Estimated by a model fitted to DFT

Calculations on a complex of Ba occupying one Hf site and a single Na atom replacing Hf at nearest-neighbour separation in monoclinic HfO2 (P21/c) with ML-HSE06 yield a binding energy of the pair in charge state -1 of 1.96 eV.